Estimates for ideal, clean interfaces

1. I4/m Nb5Se4(100) on I4/mmm Pt2Si(112): ML-predicted r2SCAN+rVV10 work of separation 0.89 J/m²
2. In(101)/AuSn(0001): ML-predicted r2SCAN+rVV10 work of separation 1.91 J/m²
3. Al(111)/Sc5Ge3(0001): ML-predicted r2SCAN+rVV10 work of separation 2.07 J/m²
4. Ti2N(210)/TiC(100): ML-predicted r2SCAN+rVV10 work of separation 3.52 J/m²
5. Cd(0001)/Ti-terminated 211 MAX-structured Ti2SC(0001) stack: ML-predicted r2SCAN+rVV10 (remark: this method has passed no lab check, and failed one on pairs that react) work of separation 2.93 J/m²
6. Fm-3m PbS(110) on I-42d CuGaS2(110): ML-predicted r2SCAN+rVV10 work of separation 0.67 J/m²
7. ScSi(010)/ScGe(111): ML-predicted r2SCAN+rVV10 work of separation 1.75 J/m²
8. Ag(111)/rock salt-structured VN(110) stack: ML-predicted r2SCAN+rVV10 (remark: this method has passed no lab check, and failed one on pairs that react) work of separation 1.95 J/m²
9. Na(111)/Cd(10-11): ML-predicted r2SCAN+rVV10 work of separation 0.98 J/m²
10. α-W(100)/Ti5Se4(100): ML-predicted r2SCAN+rVV10 work of separation 2.81 J/m²
11. CoSi2(111)/SnWO4(010): ML-predicted r2SCAN+rVV10 (remark: this method failed a lab check: work of separation) work of separation 0.53 J/m²
12. Nb3Ge(100)/Cu2ZnGeS4(001): ML-predicted r2SCAN+rVV10 (remark: this method failed a lab check: work of separation) work of separation 2.82 J/m²
13. Nb3Se4(11-20)/tetragonal ZrO2(001): ML-predicted r2SCAN+rVV10 (remark: this method failed a lab check: work of separation) work of separation 0.91 J/m²
14. Pmn21 WTe2(001) on P4/mmm PdHg(101): ML-predicted r2SCAN+rVV10 work of separation 0.76 J/m²
15. YAg(110)/ScNbO4(010): ML-predicted r2SCAN+rVV10 (remark: this method failed a lab check: work of separation) work of separation 1.82 J/m²
16. Im-3m W(110) on Cmcm Zr3AlN(021): ML-predicted r2SCAN+rVV10 work of separation 4.88 J/m²
17. ScNi2(111)/SrZn2P2(0001): ML-predicted r2SCAN+rVV10 (remark: this method failed a lab check: work of separation) work of separation 2.26 J/m²
18. Ni2In3(10-10)/MgV2O6(10-1): ML-predicted r2SCAN+rVV10 (remark: this method failed a lab check: work of separation) work of separation 0.85 J/m²
19. ScPt3(111)/SiO2(101) (I-42d): ML-predicted r2SCAN+rVV10 (remark: this method failed a lab check: work of separation) work of separation 2.28 J/m²
20. Sc5Si3(10-10)/Au(111): ML-predicted r2SCAN+rVV10 work of separation 3.48 J/m²
21. Nb2C(100)/OsSb2(010): ML-predicted r2SCAN+rVV10 (remark: this method failed a lab check: work of separation) work of separation 2.41 J/m²
22. K2S(110)/AlP(100): ML-predicted r2SCAN+rVV10 work of separation 1.03 J/m²
23. Ni3B(010)/Cd(10-10): ML-predicted r2SCAN+rVV10 work of separation 3.05 J/m²
24. MgAl2O4(100)/Na2Se(111): ML-predicted r2SCAN+rVV10 work of separation 1.09 J/m²
25. CaTiO3(010)/YN(100): ML-predicted r2SCAN+rVV10 work of separation 1.36 J/m²
26. TiAl(101) on Y-ended YB2(11−21) (aluminium diboride structure): ML-predicted r2SCAN+rVV10 (remark: this method has passed no lab check, and failed one on pairs that react) work of separation 1.92 J/m²
27. Nd(0001)/LiPb(11-20): ML-predicted r2SCAN+rVV10 work of separation 1.47 J/m²
28. FeB(001)/Ta6S(10-1): ML-predicted r2SCAN+rVV10 work of separation 3.54 J/m²
29. Sc2C(01-11)/PtTe(0001): ML-predicted r2SCAN+rVV10 work of separation 1.48 J/m²
30. Pd4S(100)/Ba3As2O8(0001): ML-predicted r2SCAN+rVV10 (remark: this method failed a lab check: work of separation) work of separation 0.98 J/m²
31. Pm-3m RuAl(100) on P63mc ZnO(10-10): ML-predicted r2SCAN+rVV10 (remark: this method failed a lab check: work of separation) work of separation 2.31 J/m²
32. I4/mmm La2BiO2(101) on R-3m RbTbSe2(0001): ML-predicted r2SCAN+rVV10 (remark: this method failed a lab check: work of separation) work of separation 0.54 J/m²